Estimates from a network trained on simulations for possibly hypothetical materials.

MgScF5 [#2], at 300 K by ML-DFT (r2SCAN) → median lifetime (heat carriers) 1.66 ps
Ni2IO6 [Pnnm], at 300 K by ML-r²SCAN+U → median lifetime (heat carriers) 12.0 ps
GdZr3F15 [#167], at 300 K by ML-r²SCAN+U → median lifetime (heat carriers) 2.54 ps
LaAgCdAs2 [#1], at 300 K by ML-DFT (r2SCAN) → median lifetime (heat carriers) 12.2 ps
Y2Sn3N6 [C2/m], at 300 K by ML-DFT (r2SCAN) → median lifetime (heat carriers) 18.3 ps
BaCa3Ge2 [Pmc21], at 300 K by ML-DFT (r2SCAN) → median lifetime (heat carriers) 7.5 ps
Ca5SbTe7P2 [#1], at 300 K by ML-DFT (r2SCAN) → median lifetime (heat carriers) 7.4 ps
Fe3CuAg12S11 [#176], at 300 K by ML-DFT (r2SCAN) → median lifetime (heat carriers) 6.0 ps
Ce2(CN2)N2 [P-3m1], at 300 K by ML-DFT (r2SCAN) → median lifetime (heat carriers) 8.4 ps
Rb4Bi4Se7S [#2], at 300 K by ML-r²SCAN+rVV10 → median lifetime (heat carriers) 6.6 ps
Tb3TaO7 [Amm2], at 300 K by ML-DFT (r2SCAN) → median lifetime (heat carriers) 6.2 ps
Rb3Te5Rh2F3 [C2/m], at 300 K by ML-r²SCAN+rVV10 → median lifetime (heat carriers) 7.6 ps
YYbO3 [#62], at 300 K by ML-DFT (r2SCAN) → median lifetime (heat carriers) 8.2 ps
GeSi2N2 [#36], at 300 K by ML-DFT (r2SCAN) → median lifetime (heat carriers) 56 ps
RbYO2 [#166], at 300 K by ML-DFT (r2SCAN) → median lifetime (heat carriers) 6.5 ps
Bi14RuO24 [I-4], at 300 K by ML-DFT (r2SCAN) → median lifetime (heat carriers) 7.1 ps
Mn6O7 [#2], at 300 K by ML-r²SCAN+U → median lifetime (heat carriers) 7.1 ps
BeV2O6 [#96], at 300 K by ML-r²SCAN+U → median lifetime (heat carriers) 2.02 ps
Sc3Ga5O12 [#230], at 300 K by ML-DFT (r2SCAN) → median lifetime (heat carriers) 7.0 ps
CdB2Te4 [#82], at 300 K by ML-r²SCAN+rVV10 → median lifetime (heat carriers) 41.3 ps
VGePtO6 [#9], at 300 K by ML-DFT (r2SCAN) → median lifetime (heat carriers) 21.4 ps
Lu9Sc2Al15Se5O49 [#154], at 300 K by ML-DFT (r2SCAN) → median lifetime (heat carriers) 16.1 ps
Bi3InSe6 [#11], at 300 K by ML-r²SCAN+rVV10 → median lifetime (heat carriers) 6.3 ps
CaTiSnF7 [#19], at 300 K by ML-r²SCAN+U → median lifetime (heat carriers) 2.29 ps
AgAuGa2S4 [#121], at 300 K by ML-DFT (r2SCAN) → median lifetime (heat carriers) 1.58 ps
AgIn3P2S2 [#115], at 300 K by ML-r²SCAN+rVV10 → median lifetime (heat carriers) 6.0 ps
VP2O7 [#4], at 300 K by ML-r²SCAN+U → median lifetime (heat carriers) 4.2 ps
Mg3MoO6 [P21/c], at 300 K by ML-DFT (r2SCAN) → median lifetime (heat carriers) 2.72 ps
Cd2NiO2 [C2/c], at 300 K by ML-r²SCAN+U → median lifetime (heat carriers) 8.9 ps
Ca4Hf4Se2SN6 [#11], at 300 K by ML-DFT (r2SCAN) → median lifetime (heat carriers) 11.8 ps
Ba3CuPdO6 [C2/c], at 300 K by ML-DFT (r2SCAN) → median lifetime (heat carriers) 14.5 ps
MnTaO3F [P-1], at 300 K by ML-r²SCAN+U → median lifetime (heat carriers) 5.8 ps